ML estimates for materials that may not exist (not simulated directly).

an ML model of the study of adsorption in HSE06 (starting from r²SCAN's structures) gives the (10-10) surface of Hf2TaScC4 [P63/mmc] a HSE06-calculated fluorine adsorption energy ΔE_F of -1.65 eV.
ML-r2SCAN meta-GGA predicts that the (001) surface plane of monoclinic Mo₁₂O₂₉ [C2/m] has an adsorption energy of CO calculated with the r²SCAN functional of -0.74 eV.
ML-RPBE gives the (0001) surface plane of rhombohedral CsAmTe₂ [R-3m] a N adsorption energy (RPBE) of 1.86 eV.
an ML model of the study of adsorption in HSE06+D4 (starting from r²SCAN's structures) predicts that the (210) surface plane of cubic Y₂Si₂O₇ [Fd-3m] has an energy of adsorption of fluorine from D4-corrected HSE06 of 0.07 eV.
ML-RPBE gives the (110) surface plane of orthorhombic Ho₂GaSe [Cmcm] a RPBE-calculated adsorption energy E_ads for OH of -1.76 eV.
an ML model of the study of adsorption in HSE06 (starting from r²SCAN+rVV10's structures) gives the (103) surface plane of tetragonal AlTlSe₂S [I4₁md] an E_ads of CO (HSE06) of -0.32 eV.
ML-r2SCAN meta-GGA predicts that the (110) surface plane of cubic Au₃Ga [Pm-3m] has an adsorption energy of OH calculated with the r²SCAN functional of 0.03 eV.
an ML model of the study of adsorption in HSE06 (starting from r²SCAN's structures) predicts that the (101) surface plane of tetragonal Ta₂Co₂Ga [P4₂/mnm] has a HSE06-calculated nitrogen adsorption energy ΔE_N of -1.85 eV.
an ML model of the study of adsorption in HSE06+D4 (starting from r²SCAN's structures) predicts that the (001) surface of ScTiAu6 [P-4m2] has an energy of adsorption of sulfur from D4-corrected HSE06 of -1.35 eV.
an ML model of the study of adsorption in HSE06+D4 (starting from r²SCAN's structures) gives the (110) surface plane of cubic Co₂YGa [Fm-3m] an energy of adsorption of oxygen from D4-corrected HSE06 of -2.01 eV.
an ML model of the study of adsorption in HSE06+D4 (starting from r²SCAN's structures) predicts that the (10-10) surface of La2Al3Ge [P-6m2] has an energy of adsorption of sulfur from D4-corrected HSE06 of -2.91 eV.
ML-r2SCAN meta-GGA predicts that the (0001) surface plane of rhombohedral AgSbTe₃ [R3m] has a r²SCAN adsorption energy of H of 0.32 eV.